Machine-learning estimates, not calculations

| Crystal | Functional | Remark | Work of separation W_sep [J/m^2] |
|---|---|---|---|
| V (110) coating on rock salt-type NaCl (110) | ML-r2SCAN+rVV10 | this method failed a lab check: a work of adhesion's change between two substrates | 0.76 |
| Ti (0001) coating on anti-CdI2-type Ta2C (0001) | ML-r2SCAN+rVV10 | this method has passed no lab check, and failed one on pairs that react | 5.1 |
| CuS2 (100) deposited on Sr3As4 (110) | ML-r2SCAN+rVV10 | this method failed a lab check: work of separation | 0.98 |
| Sc(0001) on Ti-ended Ti2SnC(0001) (211 MAX structure) | ML-r2SCAN+rVV10 | this method has passed no lab check, and failed one on pairs that react | 3.38 |
| NaTmS2 (10-14) deposited on BiI3 (01-12) | ML-r2SCAN+rVV10 | - | 0.41 |
| I-42d CuPN2(101) on Fd-3m Ge(100) | ML-r2SCAN+rVV10 | - | 2.12 |
| ThNi2 (10-10) deposited on PdSi (111) | ML-r2SCAN+rVV10 | - | 4.49 |
| CoSi2 (110) deposited on MgH2 (100) | ML-r2SCAN+rVV10 | this method failed a lab check: work of separation | 1.68 |
| Pnma SrRuO3(010) on I4/mmm NbPd3(001) | ML-r2SCAN+rVV10 | - | 4.29 |
| Pt (111) deposited on Ca3BiN (110) | ML-r2SCAN+rVV10 | this method failed a lab check: work of separation | 1.78 |
| CuS2 (110) deposited on Pr2O2Se (01-11) | ML-r2SCAN+rVV10 | this method failed a lab check: work of separation | 0.94 |
| MnSb (10-10) deposited on LaInO3 (001) | ML-r2SCAN+rVV10 | this method failed a lab check: work of separation | 1.31 |
| CuAu (101) deposited on Cu2ZnSiS4 (010) | ML-r2SCAN+rVV10 | this method failed a lab check: work of separation | 0.91 |
| Pt(111) on Ti2N(101) (anti-rutile structure) | ML-r2SCAN+rVV10 | this method has passed no lab check, and failed one on pairs that react | 4.55 |
| Ni (001) coating on scheelite-type CaMoO4 (112) | ML-r2SCAN+rVV10 | this method failed a lab check: a work of adhesion's change between two substrates | 1.18 |
| ZnSb (001) deposited on Mg3Nb6O11 (10-10) | ML-r2SCAN+rVV10 | - | 1.26 |
| SrTiO3 (110) deposited on RbCl (100) | ML-r2SCAN+rVV10 | - | 0.44 |
| As2Se3 (010) deposited on rhombohedral GeTe (11-20) | ML-r2SCAN+rVV10 | - | 0.37 |
| Zr9S2 (101) deposited on Ta2N (10-10) | ML-r2SCAN+rVV10 | - | 4.34 |
| Rh(001) on Si-ended V3Si(111) (A15 structure) | ML-r2SCAN+rVV10 | this method has passed no lab check, and failed one on pairs that react | 5.69 |
| DyH2 (110) deposited on ZrW2 (110) | ML-r2SCAN+rVV10 | - | 2.91 |
| Im-3m Cr(110) on I4/mmm TaNi2(112) | ML-r2SCAN+rVV10 | - | 4.46 |
| SrNbO3 (101) deposited on SrHfO3 (010) | ML-r2SCAN+rVV10 | this method failed a lab check: work of separation | 2.89 |
| Ca (100) deposited on HoS (100) | ML-r2SCAN+rVV10 | - | 1.29 |